Compound & Space group & System & Method & Formation energy [eV] \\
\hline
ZnAl$_{2}$SnO$_{5}$ (zinc aluminum tin oxide) & No. 29 & neutral vacant tin site, Sn-rich chemical potentials & ML-DFT-r2SCAN & 3.85 \\